Approximate values from a learned model for possibly hypothetical materials (not first-principles results)

compound & space group & functional & result \\
\hline
Al$_2$CMg$_6$Th$_9$ & Immm & ML-DFT-r2SCAN & intrinsic resistivity at 300 K 115 μΩ-cm \\
Ca3Ti2O7 & Fmm2 & an ML model of an optimally tuned hybrid with spin-orbit coupling & estimated E$_{gap}$ 4.5 eV \\